{"formula": "SrBe3Al2Ag2Se4S4", "sg": "Cm", "xc": "ML-G0W0 with spin-orbit coupling", "estimated band gap E_g [eV]": 3.37}
{"formula": "non-crystalline Ba0.63Ge0.37O1.37", "xc": "ML-r2SCAN+rVV10", "remark": "a learned potential made the glass", "density ρ [g/cm³]": 5.22}